Estimates for ideal, clean interfaces

{"compound": "hexagonal Cr2AlC(10-10)/ε-GaSe(0001) interface", "method": "ML-r²SCAN+rVV10", "remark": "this method failed a lab check: work of separation", "work of separation [J/m²]": 0.48}
{"compound": "trigonal Ta2C(01-11)/cubic C(110) interface", "method": "ML-r²SCAN+rVV10", "remark": "this method failed a lab check: work of separation", "work of separation [J/m²]": 4.18}
{"compound": "AlB2-type YbSi2(11-20)/orthorhombic Nb3B4(001) interface", "method": "ML-r²SCAN+rVV10", "work of separation [J/m²]": 3.2}
{"compound": "Pmmn RuB2(001) on I4/mmm TiH2(101)", "method": "ML-r²SCAN+rVV10", "work of separation [J/m²]": 3.02}
{"compound": "fcc Pd(110)/δ-NbN(100) interface", "method": "ML-r²SCAN+rVV10", "work of separation [J/m²]": 2.79}
{"compound": "K(110) coating on BN(110) (zinc blende type)", "method": "ML-r²SCAN+rVV10", "remark": "this method failed its lab check", "work of separation [J/m²]": 0.91}
{"compound": "tetragonal NbP(001)/cubic SrCl2(111) interface", "method": "ML-r²SCAN+rVV10", "remark": "this method failed a lab check: work of separation", "work of separation [J/m²]": 0.8}
{"compound": "NaTl-type LiGa(111)/tetragonal Y2BiO2(101) interface", "method": "ML-r²SCAN+rVV10", "work of separation [J/m²]": 1.29}
{"compound": "P-6m2 MoP(10-11) on I41/amd Mg2NF(100)", "method": "ML-r²SCAN+rVV10", "remark": "this method failed a lab check: work of separation", "work of separation [J/m²]": 1.37}
{"compound": "hexagonal PtSb(10-10)/hexagonal SrCuAs(0001) interface", "method": "ML-r²SCAN+rVV10", "remark": "this method failed a lab check: work of separation", "work of separation [J/m²]": 1.09}
{"compound": "Im-3m Fe(100) on Fm-3m Ba2MgWO6(100)", "method": "ML-r²SCAN+rVV10", "remark": "this method failed a lab check: work of separation", "work of separation [J/m²]": 3.14}
{"compound": "fcc Pt(110)/cubic Ge(110) interface", "method": "ML-r²SCAN+rVV10", "remark": "this method failed a lab check: work of separation", "work of separation [J/m²]": 4.07}